Values estimated by a neural network for real and hypothetical materials (not first-principles results)

Q: What does ML-r²SCAN+U give for FeZnSbO₆ (space group #149)?
A: The hole mass (along c) is 2.7 m_e.

Task: estimate the ML-DFT (r2SCAN) result for VMn₂YC (space group #63).
Answer: mean sound speed 3.8 km/s